Surrogate-model predictions

crystal & functional & remark & work of separation [J/m²] \\
\hline
Im-3m Nb(100) on P-3m1 HfSe2(0001) & ML-predicted r2SCAN+rVV10 & this method failed a lab check: work of separation & 1.8 \\
Fd-3m Ti2C(100) on P63/mmc Tb(0001) & ML-predicted r2SCAN+rVV10 & - & 2.61 \\
Sn(100) bonded to spinel-structured MgAl$_2$O$_4$(001) & ML-predicted r2SCAN+rVV10 & this method failed a lab check: a work of adhesion's change between two substrates & 0.46 \\
P21/c MoO2(100) on R-3m Ba2PCl(0001) & ML-predicted r2SCAN+rVV10 & this method failed a lab check: work of separation & 0.91 \\